amorphous Zn49Sn26Se25 / ML-r2SCAN+rVV10 (remark: a learned potential made the glass) / formation energy: -0.17 eV/atom
Ta5Ni4As4 in I4/m / ML-DFT-r2SCAN / energy of formation: -0.50 eV per atom
Mg(0001) on NaCl(001) (rock salt structure) / ML-r2SCAN+rVV10 (remark: this method failed a lab check) / work of separation: 0.19 J/m²
N3AsTe6 in P2_1/m, #11, (10-1) face, from the bulk band edges / ML-DFT-HSE06 / ionization potential: 4.90 eV
MnSc2Na3Se6 in C2/m, #12 / ML-DFT-HSE06 / predicted band gap: 0.00 eV
melt-quenched amorphous ZnO-SnO2-In2O3-Ga2O3 (molar ratio 55.4:31.6:7.9:5.1) / ML-r2SCAN+rVV10 (remark: a learned potential made the glass) / Young's modulus: 110 GPa
Ge16O15N in Pm, #6 / ML-r2SCAN, over all directions / mean electron mass: 2.19 electron masses
SnRbF6 in R-3, #148 / ML-DFT-r2SCAN (remark: without LO-TO splitting) / top optical phonon: 602 cm⁻¹
PdAl4Sc3Y9 in I4/mcm, #140 / ML-DFT-r2SCAN / bulk modulus: 58 GPa
CaLaTaO4F2 in C2/c / ML-DFT-r2SCAN / hole mass: 3.3 m_e
In0.875Ga0.125P/Zn0.1875Mg0.8125Se on Zn0.625Cd0.375Se(001) / ML-HSE06 + SOC (remark: this method failed a lab check) / electron barrier from the first layer into the second: 0.61 eV
InPtLa in Pnma, #62, In–Pt antisite pair, charge: 0 / ML-DFT-r2SCAN / energy to exchange two nearby atoms: 1.32 eV
Y5SiTeSe4 in I4mm, #107 / ML-r2SCAN+rVV10, quasi-harmonic to first order / mean linear thermal expansion at 300 K by r2SCAN: 10.6 10⁻⁶/K
YTiO3Br in C2/m / ML-DFT-r2SCAN / hole mass: 2.65 m_e
amorphous Ge0.8Si0.2O1.22N0.52 on GaN / ML-r2SCAN with hybrid band edges (remark: a learned potential made the glass; this method failed a lab check) / electron barrier: 1.07 eV
Sb2Te2Se in R3m, #160 / ML-DFT-HSE06 / predicted band gap: 0.55 eV